Estimates, from a fitted model

For each compound: ML-estimated C11 [gigapascals]; ML-estimated thermal conductivity [W/(cm K)]; ML-estimated formation enthalpy [eV/atom]; ML-estimated average atomic volume [Å³]
Er2Ti2S7 = 130 0.0094 -1.84 19.9
Cu0.1Ag0.9 = 130 3.37 0.02 16.5
Ca2.99Mg0.01Fe1.98Al0.02Si3O12 = 290 0.075 -2.99 11.0
Ru0.07Pt0.93 = 340 0.417 0.06 15.0
AlVO4 = 250 0.0445 -2.80 11.5
Zn0.9Ir0.1Au = 180 0.337 -0.22 15.6
Ir2MnAl = 320 0.218 -0.61 13.8
Gd2Re2O7 = 310 0.0353 -2.67 12.5